# Output of a DFT surrogate for materials that may not exist (not simulated directly)

ML-r2SCAN meta-GGA run on Ba2Ta2O7 (Cmcm), (010) surface finished: ionization energy = 7.29 eV